| Formula | Space group | Method | V-number |
|---|---|---|---|
| monoclinic Ac2H2KN5O2 | P2_1/c | ML-r2SCAN+rVV10 shifted to the HSE06 gap | 28.9 |
| Na2Li2NpO4 | C2/m | ML-r2SCAN shifted to the HSE06 gap | 28.8 |
| C10H10P2O3 | P21 | ML-r2SCAN+rVV10 shifted to the HSE06 gap | 25.0 |
| monoclinic Na2Al3B3H8O14 | Cm | ML-r2SCAN shifted to the HSE06 gap | 85 |